# Approximate values from a learned model for possibly hypothetical materials (not first-principles results)

- rhombohedral O4PuSc in R-3m: ML-r²SCAN electron effective mass 3.6 m_e
- ZnGa2Se3Te in P1: ML-r²SCAN+rVV10 electron effective mass 0.182 m_e
- B18Te2H13IO11 in P-1: ML-r²SCAN+rVV10 electron effective mass 4.0 m_e
- monoclinic Cl3F4NbOTe in Cm: ML-r²SCAN+rVV10 electron effective mass 6.8 m_e
- monoclinic O6Pt2Sn in Pm: ML-r²SCAN electron effective mass 1.15 m_e
- Ca2PbMnTe4 in P4/mmm: ML-r²SCAN+rVV10 electron effective mass 0.30 m_e
- orthorhombic CoH6K3 in Pnma: ML-r²SCAN electron effective mass 1.19 m_e
- monoclinic F2NiS6 in C2/m: ML-r²SCAN+rVV10 electron effective mass 1.99 m_e
- Cs2Na2CaCl6 in C2/m: ML-r²SCAN+rVV10 electron effective mass 0.46 m_e
- orthorhombic AsSbSr3 in Cmmm: ML-r²SCAN+rVV10 electron effective mass 0.29 m_e
- CaP2O4 in P42/mbc: ML-r²SCAN electron effective mass 1.37 m_e
- monoclinic Na3Np2S6Sc in C2/m: ML-r²SCAN electron effective mass 0.54 m_e